## IrSe6Ti2 in C2/m, monoclinic
ML-PBEsol with spin–orbit coupling results
phonon-limited resistivity at 300 K: 104 μΩ cm

## In(101) on KCl(001) (rock salt structure)
ML-r2SCAN+rVV10 results
remark: this method failed a lab check
work of separation: 0.25 J/m²

## Hf5TiC6 in C2/m, (010) surface
ML-DFT-r2SCAN results
surface energy: 3.16 J/m²

## HoMnSi in Pnma, (001) surface
ML-DFT (LDA) results
surface energy: 1.84 J/m²

## B2BeN4Si in Pc, monoclinic
ML-DFT-HSE06 results
formation energy: -1.22 eV per atom

## C20H19ClF2O in P1, triclinic
ML-r2SCAN+rVV10 results
hole mass: 13.1 m_e

## As2FeInSeZn in Cm, monoclinic
ML-DFT-HSE06 results
predicted band gap: 1.06 eV

## Ti4C2TeGa in P-6m2
ML-DFT-r2SCAN results
bulk modulus: 148 GPa